Output of a DFT surrogate for materials that may not exist (not first-principles results):

[ML-r2SCAN] Ba₂Cu₃Au₃ in #47: enthalpy of formation = -0.32 eV per atom
[ML-r2SCAN] YGaO₃(100) surface in #63: surface energy = 1.32 J/m^2
[an ML model of a dielectric-dependent hybrid with spin–orbit coupling] interface of LaScO₃ with LaₓBi₁₋ₓScO₃ (x = 0.5) (substrate: KTaO₃(001)) (remark: this method failed a lab check): electron barrier from LaScO₃ into La₀.₅Bi₀.₅ScO₃ = -1.50 eV
[ML-r2SCAN] Mg₃Si on ZrO₂ (remark: a learned potential made the glass; this method failed a lab check): effective work function (EWF) = 3.49 eV
[ML-r2SCAN] Ta3Co4AsPdN in P-4m2, Ta and Pd on each other's sites, charge: 0: close anti-site pair energy = 1.09 eV
[ML-r2SCAN] Ba₃WN₄ in #15, neutral barium vacancy (V(Ba)), Ba-rich: defect formation enthalpy ΔHf = 4.83 eV
[ML-r2SCAN] Mg₃Zr₆AlZn₃In(010) surface in #65: vacuum work function = 3.53 eV
[ML-r2SCAN] Cs₂PbI₄ in #64: clamped-ion permittivity ε∞ computed with the r2SCAN functional = 3.97
[ML-HSE06] Ba₃CaSi₂ in #72, neodymium on the calcium site (Nd(Ca)) (remark: further charges may be stable; 4f levels left out): transition level ε(0/+) measured from the VBM = 0.32 eV
[ML-HSE06 with spin–orbit coupling] Si0.25Ge0.75/Si0.59375Ge0.40625 on Si0.75Ge0.25(001) (remark: this method failed a lab check): electron barrier from Si₀.₂₅Ge₀.₇₅ into Si₀.₅₉₃₇₅Ge₀.₄₀₆₂₅ = -0.13 eV
[ML-r2SCAN+rVV10] P4/nmm BiOCl(001) on P21/m HfS3(001) (remark: this method failed a lab check): work of separation = 0.25 J/m^2
[ML-r2SCAN+rVV10] melt-quenched amorphous Si0.5La0.33Y0.1Al0.07O1.75 (remark: a learned potential made the glass): formation energy = -3.39 eV per atom
[ML-r2SCAN] amorphous Hf₀.₈Zr₀.₁₅Al₀.₀₅O₁.₁₃₆N₀.₅₅₉ (remark: a learned potential made the glass): dielectric constant κ (static) = 23.5
[ML-r2SCAN] amorphous (SnO₂)₀.₉₃₆(Ta₂O₅)₀.₀₆₄ (remark: a learned potential made the glass): dielectric constant κ (static) = 15.2
[ML-r2SCAN] ZnP in #61, single P ↔ Zn site swap, charge: 0: close anti-site pair energy = 2.85 eV
[ML-r2SCAN+rVV10] Ca(001)–Sn-terminated Zr₂SnC(0001) interface (remark: this method failed a lab check): work of separation = 1.94 J/m^2